Nd2PtPbO7 (Fd-3m) by ML-DFT (r2SCAN) (remark: without LO-TO splitting) -> highest optical phonon frequency at Γ 640 cm⁻¹
Al1 S2 Tl1 (Imm2, No. 44) by ML-HSE06+D3 (remark: without LO-TO splitting) -> highest optical phonon frequency at Γ 495 cm⁻¹
Ni1 O4 Pd1 Sr1 (Imma, No. 74) by ML-PBEsol+U (remark: without LO-TO splitting) -> highest optical phonon frequency at Γ 605 cm⁻¹
Ba1 Bi1 F11 Mo2 (P4/mbm, No. 127) by ML-r²SCAN+U (remark: without LO-TO splitting) -> highest optical phonon frequency at Γ 581 cm⁻¹